Approximate values from a learned model for real and hypothetical materials.

We ran ML-r2SCAN on TaNb$_{4}$Si$_{5}$SnC$_{2}$ [Cmme, #67] and found that its imaginary part of the interband dielectric function at 1 eV is 27.0.
When Ia-3 Sc2O3(110) on F-43m ZnS(110), fit 2 is calculated with ML-r2SCAN+rVV10 with HSE06 band edges, the CBM of the film relative to the substrate is 0.49 eV.
We ran ML-r2SCAN on Pt2Pd [Pnma] and found that its mean atomic volume is 15.2 Å3/atom.
When Pd$_{4}$Co$_{15}$N [P4/mmm, #123] is calculated with ML-r2SCAN, the cohesive energy (E$_{coh}$) is 4.55 eV atom⁻¹.
When RhGaZr [F$\bar{4}$3m, #216] is calculated with ML-r2SCAN, the imaginary part of the interband dielectric function at 5 eV is 11.1.
We ran ML-r2SCAN on La4RuHf [F-43m] and found that its volume dependence of the magnetic moment, ∂ln m/∂ln V is 4.62.
We ran ML-r2SCAN on Cr$_{3}$Zn [Pm$\bar{3}$n, #223] and found that its transverse sound velocity is 3.37 km/s.
When SrCaMgIn [F$\bar{4}$3m, #216] is calculated with ML-r2SCAN, the negative of the ratio of the real to the imaginary part of the permittivity at 633 nm is 0.28.
When Sr$_{5}$Mg$_{2}$Mn$_{3}$Al$_{45}$ [Cm, #8] is calculated with ML-r2SCAN, the elastic constant C$_{11}$ is 136 GPa.
We ran ML-r2SCAN+rVV10 shifted to the HSE06 gap on C$_{2}$H$_{18}$MgSr$_{2}$O$_{12}$S$_{2}$ [P$\bar{1}$, #2] and found that its optical birefringence at 589 nm is 0.045.
When the Al$_{x}$Ga$_{1-x}$Sb (x = 0.125)/InAs$_{1-x}$P$_{x}$ (x = 0.1875) heterojunction on a (110) InP substrate is calculated with ML-HSE06+SOC, the estimated band gap of the first layer is 0.58 eV.
We ran ML-r2SCAN on melilite-type Sr$_{2}$MgGe$_{2}$O$_{7}$ (at 300 K) and found that its median velocity of the phonons responsible for heat conduction is 2.60 km/s.
When ZrCo$_{2}$Ni [P4/mmm, #123] is calculated with ML-r2SCAN, the elastic constant C$_{11}$ is 237 GPa.
We ran ML-r2SCAN on Li$_{3}$V$_{2}$Zn$_{18}$S [Pmma, #51] and found that its cohesive energy (E$_{coh}$) is 2.00 eV atom⁻¹.
When GaAl2(AsO4)3 [P-3m1] is calculated with ML-r2SCAN, the elastic constant C$_{44}$ is 69.2 GPa.
When Ba$_{8}$Fe$_{7}$GaGe$_{4}$O$_{28}$ [P2, #3] is calculated with ML-r2SCAN+U, the estimated E$_{g}$^dir is 2.68 eV.
When YFeF$_{5}$ [C2/c, #15] is calculated with ML-r2SCAN+U shifted to the HSE06 gap, the static refractive index n(0) is 1.468.
When K$_{3}$VSe$_{2}$O$_{2}$ [I$\bar{4}$3m, #217] is calculated with ML-r2SCAN+rVV10, the energy separation between the two lowest conduction bands is 0.03 eV.
We ran ML-r2SCAN on Gd$_{3}$AgSiS$_{7}$ [P6$_{3}$, #173] and found that its Debye temperature θ$_{D}$ from the average phonon frequency is 402 K.
When PbSbF$_{7}$ [P$\bar{1}$, #2] is calculated with ML-HSE06, the electronic polarisability is 10.2 Å³ per formula unit.
When K$_{2}$GeOF$_{4}$ [Cmcm, #63] is calculated with ML-r2SCAN shifted to the HSE06 gap, the direct absorption onset at α = 1 μm⁻¹ is 6.66 eV.
We ran ML-r2SCAN on Mg$_{2}$Ni$_{8}$Sb [P4/mmm, #123] and found that its imaginary part of the interband dielectric function at 1 eV is 59.
When Be5Au on AlGaN2(0001) is calculated with ML-r2SCAN with HSE06 band edges (remark: this method failed a lab check), the φ$_{Bp}$ is 3.18 eV.
We ran ML-r2SCAN on Zn6ZrS8 [Pna21] and found that its bandgap pressure coefficient α$_{P}$ is -24 meV/GPa.
When NaIn5Se4S4 [P-42m] is calculated with ML-r2SCAN+rVV10, the Poisson's ratio σ is 0.306.
We ran ML-r2SCAN on Ta$_{2}$PCoAl$_{2}$Zn$_{2}$ [P$\bar{4}$m2, #115] and found that its Ranganathan–Ostoja-Starzewski anisotropy index is 0.43.
We ran ML-r2SCAN on Ni$_{4}$AuIn$_{3}$ [Pmma, #51] and found that its fraction of incident sunlight absorbed by an opaque specimen is 39.7 %.
When CaCu$_{2}$O$_{4}$ [Fddd, #70] is calculated with ML-r2SCAN+U shifted to the HSE06 gap, the direct-transition absorption coefficient α(589 nm) is 0.0 per μm.
We ran ML-r2SCAN on LaCu$_{3}$Ge [P4mm, #99] and found that its unscreened Drude plasma frequency ħω_p is 4.46 eV.
We ran ML-r2SCAN on the neutral V$_\text{Ni}$ defect in ScNiRh [Imma, #74] and found that its change in total cell magnetization due to one vacancy is -0.003 Bohr magnetons.
When Mg$_{2}$Ni$_{3}$O$_{8}$ [C2/m, #12] is calculated with ML-r2SCAN+U, the electron effective mass m$_{n}$* (density of states) is 3.3 m_0.
When TiV$_{8}$Zn$_{4}$WO$_{2}$ [Pmm2, #25] is calculated with ML-r2SCAN, the reflectivity at 450 nm is 54.9 %.